# Values estimated by a neural network for materials that may not exist

- V2B3(010) (Cmcm) contact to Cu3TaSe4(100) (P-43m): ML-r2SCAN+rVV10 with HSE06 band edges (remark: this method failed a lab check) electron barrier 0.89 eV